A fitted model's guesses for known or invented materials (not simulated directly):

GeSi7 [P-43m, No. 215], H in an interstitial position
functional: an ML model of the study of a defect (r2SCAN, against HSE06's band edges)
remark: further charges may be stable
formation energy of the defect with the Fermi level at mid-gap, under growth conditions that favour it: 2.1 eV

Al4GeO8 [C2/m, No. 12], Ag in an interstitial position
functional: an ML model of the study of a defect (r2SCAN, against HSE06's band edges)
remark: further charges may be stable
formation energy of the defect with the Fermi level at mid-gap, under growth conditions that favour it: 2.1 eV

CdV2O6 [C2/m, No. 12], Cd-on-vanadium antisite defect, growth conditions giving the lowest defect formation energy
functional: ML-r2SCAN with HSE06 band edges
remark: further charges may be stable
formation energy with the Fermi level at midgap: 5.1 eV

SrGa2O4 [Fd-3m, No. 227], O vacancy, growth conditions giving the lowest defect formation energy
functional: ML-r2SCAN with HSE06 band edges
remark: further charges may be stable
formation energy with the Fermi level at midgap: -0.5 eV